Machine-learning estimates, not calculations

crystal  method  work of separation [J/m²]
I41md TaP(101) on P63/m Nb3S4(10-10)  surrogate r2SCAN+rVV10  1.82
monoclinic zirconia(110)/dysprosium chloride (021) interface  surrogate r2SCAN+rVV10  0.62
TaRu(101)/ditungsten carbide (010) interface  surrogate r2SCAN+rVV10  5.03
PdCoO2(01-15)/niobium disilicide (0001) interface  surrogate r2SCAN+rVV10  3.27